# Estimates from a network trained on simulations for real and hypothetical materials (not calculations)

ML-r²SCAN predicts that amorphous Ta0.52Si0.48O1.25N0.67 (remark: a learned potential made the glass) has a formation energy of -2.16 eV/atom.
ML-r²SCAN predicts that the interface between largely disordered PtTi and amorphous hafnium oxide (remark: a learned potential made the glass) has a unrelaxed work of separation of 3.97 J/m².
ML-r²SCAN predicts that Zr2Cr3Fe (C2, monoclinic) has a plasma frequency of 2.09 eV.
ML-r²SCAN gives CaScPt2Ga2 (P-3m1) a shear modulus of 35.3 GPa.
ML-r2SCAN+D3 predicts that amorphous Se29S25Ge22Si18As6 (remark: a learned potential made the glass) has an estimated gap without tail states of 1.90 eV.
ML-r2SCAN+rVV10 with HSE06 band edges gives a cubic barium stannate (100)/rhombohedral potassium lanthanum sulfide (10-14) stack a valence offset (film less substrate) of -1.55 eV.
ML-DD-RSH-CAM gives the H interstitial in B3GaO6 (R-3, rhombohedral) (remark: further charges may be stable) a transition level above valence band (+1/0) of 6.44 eV.
ML-r2SCAN+rVV10 gives the gallium(010)/ML germanium selenide junction a unrelaxed work of separation of 1.20 J/m².